Estimates, from a fitted model

Columns: ML-estimated bulk modulus [GPa]; ML-estimated thermal conductivity [W/(m K)]
Mo3Sb5.64Te1.36 (space group Im-3m) 110, 3.9
Cu1 S3 Zr1 48, 1.6
Cu2 O2 Pb1 Se2 Sr2 61, 1.2
Cl2 Co3 S2 37, 3.2
Ga1 In2 Mn1 64, 17
Ga2 W1 160, 13
Mo8 Na3 O25 Rh9 190, 5.1
F3 Zn1 34, 4.3
Eu4AlGe4PO18 120, 3.3
Ga2Se2.1S0.9 44, 1.8
Al2 C1 Ge3 90, 18
Lu1 O3 Sc1 180, 3.3
Ta2AlRu 230, 19
Ca2 Ge4 Zr1 68, 12
LaRe2P2 140, 12
CoO3 37, 6.9
Fe1 Ge1 Rb6 S6 23, 0.80
Yb0.846Lu0.094Fe4Sb12.07 90, 1.5
B1 Ba4 Mg1 N7 Si2 90, 1.8
Zn0.1Mn1.9TeSe 42, 2.0
Dy2 O12 S3 51, 2.7
C2 N3 O2 Ta1 28, 4.3
Cd1 Co4 Ho1 130, 17
Cl1 Fe3 O8 Sr4 (space group P4mm) 110, 4.1